Predictions of a model fitted to DFT for materials that may not exist (not calculations)

Ac4Mg5Fe3Si3O23 in C2/c / ML-r²SCAN+U / predicted band gap E<sub>g</sub>: 0.76 eV
Ga<sub>39</sub>Sb<sub>30</sub>S<sub>31</sub> glass (at.%) / ML-r²SCAN+rVV10 (remark: a learned potential made the glass) / E: 50.8 GPa
O<sub>3</sub>TaV in Pnma / ML-r²SCAN+U / predicted band gap E<sub>g</sub>: 0.34 eV
amorphous Bi44Al35B21 oxide / ML-r²SCAN+rVV10 (remark: a learned potential made the glass) / density (d): 6.08 g/cm³
AgBa<sub>6</sub>Ni<sub>10</sub>ScSr<sub>2</sub>Ti<sub>2</sub> in Pmm2 / ML-DFT (r2SCAN) / modulus of rigidity (G): 14.5 GPa
Pt3Ga in P31m / ML-DFT (r2SCAN) / plasma frequency ω<sub>p</sub>: 4.06 eV
CGe<sub>4</sub>HgNbSn<sub>6</sub>Zr in P-3m1 / ML-DFT (r2SCAN) / enthalpy of formation: -0.04 eV atom⁻¹
BaPd<sub>4</sub>S<sub>8</sub>Sr<sub>3</sub> in Cm, Pd self-interstitial, at the defect's most favorable μ limit / ML-r²SCAN+rVV10 with HSE06 band edges (remark: further charges may be stable) / energy of defect formation with the Fermi level at the gap centre: 0.83 eV
L21 Co<sub>2</sub>MnGe(110) grown on marcasite-type CuSe<sub>2</sub>(101) / ML-r²SCAN+rVV10 (remark: this method failed a lab check) / W<sub>sep</sub>: 2.26 J/m^2
AuF<sub>6</sub>Y in I4/m / ML-DFT (r2SCAN) / ε<sub>s</sub>: 6.12
F<sub>5</sub>KZr in P-3 / ML-DFT (r2SCAN) (remark: without LO-TO splitting) / highest-frequency Γ mode without LO–TO splitting: 584 1/cm
hexagonal V<sub>2</sub>AlC(0001) grown on rhombohedral LaAlO<sub>3</sub>(10-14) / ML-r²SCAN+rVV10 (remark: this method failed a lab check) / W<sub>sep</sub>: 2.27 J/m^2
Ge<sub>2</sub>Te<sub>3</sub> in C2, (001) facet / ML-r²SCAN+rVV10 / VBM depth below vacuum: 5.35 eV
RhIn3 in P42/mnm, (110) surface / ML-DFT (r2SCAN) / electron work function: 4.12 eV
IrSiS in P21/c, F on S's site / ML-DD-RSH-CAM (remark: further charges may be stable) / (+/0) level relative to the valence band maximum: 1.23 eV
Ga<sub>2</sub>NiTi<sub>2</sub> in P4/mbm / ML-DFT (r2SCAN) / predicted band gap E<sub>g</sub>: 0.00 eV